Approximate values from a learned model for materials that may not exist.

compound	symmetry	case	functional	result
V2NiS6	C2/m, monoclinic	-	ML-PBEsol + spin-orbit coupling	bulk resistivity at room temperature 89 μΩ cm
ErAu2 on 6H-SiC(0001)	-	-	ML-DFT-r2SCAN	interface energy per unit area 1.80 J m⁻²
AgLa23Te12S24	Pmm2	-	ML-HSEsol	formation enthalpy -2.15 eV/atom
Mn2BeSi3	P4mm, tetragonal	(0 0 1) surface, from the bulk band edges	ML-DFT-r2SCAN	ionization energy 4.44 eV